ML estimates (not simulated directly).

the Ti2Pd/CdS(10-10) interface was studied in ML-r2SCAN with HSE06 band edges (remark: this method failed a lab check), where its n-type Schottky barrier equals 0.02 eV.